formula, space group, functional, remark, result
Al₄SrBaO₈, P-31m, ML-r2SCAN, -, m_h* 4.4 m₀
Mo₃Y/amorphous hafnium oxide interface, -, ML-r2SCAN, a learned potential made the glass; this method failed a lab check, "Φ_m,eff 3.39 eV"
melt-quenched amorphous Te₀.₄₉Ge₀.₂₂Si₀.₁₇Se₀.₁₂, -, ML-r²SCAN+D3, a learned potential made the glass, per-atom formation energy 0.00 eV atom⁻¹
SnTl₂As₂O₆, P-3m1, ML-r2SCAN, -, ε(0) 16.4
bilayer NiSeO3, -, ML-r²SCAN+rVV10, this method failed a lab check, work of adhesion (W_ad) 0.344 J/m²
Hf3Al on amorphous ZrO2, -, ML-r2SCAN, a learned potential made the glass; this method failed a lab check, "Φ_m,eff 3.71 eV"
NbGaY₂O₇, Imma, ML-r2SCAN, -, heat of formation -3.24 eV atom⁻¹
MoV₂K₃O₈, P-3m1, ML-r²SCAN+U, -, m_h* 2.81 m₀